{"formula": "Rh4Os6Cr2Zr", "sg": "R-3m", "xc": "ML-r2SCAN", "intensity reflection coefficient at 550 nm [%]": 66.7}
{"formula": "GaLa4Si3", "sg": "Pmm2", "xc": "ML-r2SCAN", "intensity reflection coefficient at 550 nm [%]": 46.5}
{"formula": "In3Pd13", "sg": "Amm2", "xc": "ML-r2SCAN", "intensity reflection coefficient at 550 nm [%]": 60.8}
{"formula": "SrCaHo3GeAu", "sg": "I-4", "xc": "ML-r2SCAN", "intensity reflection coefficient at 550 nm [%]": 46.8}
{"formula": "Ir6Ag4In3La6Ba", "sg": "P1", "xc": "ML-r2SCAN", "intensity reflection coefficient at 550 nm [%]": 49.3}
{"formula": "NbMg2B6", "sg": "Pbam", "xc": "ML-r2SCAN", "intensity reflection coefficient at 550 nm [%]": 40.6}
{"formula": "YHgMg2", "sg": "P-3m1", "xc": "ML-r2SCAN", "intensity reflection coefficient at 550 nm [%]": 55.0}
{"formula": "Al2Zr4SrC3", "sg": "P-3m1", "xc": "ML-r2SCAN", "intensity reflection coefficient at 550 nm [%]": 43.7}
{"formula": "Ni4Ag5Ge4", "sg": "I4/m", "xc": "ML-r2SCAN", "intensity reflection coefficient at 550 nm [%]": 56.3}
{"formula": "Mg4Ca5", "sg": "I4/mmm", "xc": "ML-r2SCAN", "intensity reflection coefficient at 550 nm [%]": 73.4}
{"formula": "Au4Zr2CuSr", "sg": "R-3m", "xc": "ML-r2SCAN", "intensity reflection coefficient at 550 nm [%]": 50.9}
{"formula": "Sn2Pd2Ca3", "sg": "Cmmm", "xc": "ML-r2SCAN", "intensity reflection coefficient at 550 nm [%]": 52.5}